Output of a DFT surrogate for materials that may not exist (not simulated directly).

rhombohedral ZnAlSbTe (R3m) | ML-r²SCAN+rVV10 shifted to the HSE06 gap | refractive index along the c axis at 589 nm 3.3